Calculated results with some random noise added

Crystal & Symmetry & System & Functional & Result \\
\hline
bixbyite indium oxide & - & vacancy–F complex (V_O–F_O) & approximate HSE06 & transition level above valence band (+2/+1) 2.19 eV \\
HfZrO4 & Pc & Al on Zr's site next to Ta on Hf's site, an ordered alloy & approximate HSE06 & transition level above valence band (0/-1) 5.28 eV \\